compound; space group; theory; result
LaZr2Cu3Mg3; Amm2; ML-r2SCAN; bulk over shear modulus 2.53
RaS2; C2/c; ML-r2SCAN+rVV10 shifted to the HSE06 gap; birefringence at 589 nm 0.35